Estimates for ideal, clean interfaces

ML-estimated r2SCAN+rVV10 run on P4/mmm FePd(101)/Pnma LaGaO₃(110) stack (remark: this method failed a lab check: work of separation) finished: W_sep = 1.21 J/m2
ML-estimated r2SCAN+rVV10 run on I23 Bi12SiO20(110) on C2/c LiTa3O8(110) finished: W_sep = 0.47 J/m2
ML-estimated r2SCAN+rVV10 run on I4₁md NbP(103)/I4̄2m Cu₂ZnGeS₄(110) stack (remark: this method failed a lab check: work of separation) finished: W_sep = 1.02 J/m2
ML-estimated r2SCAN+rVV10 run on Fm3̄m Pt(111)/I4₁/amd TiO₂(101) stack (remark: this method failed a lab check: work of separation) finished: W_sep = 0.92 J/m2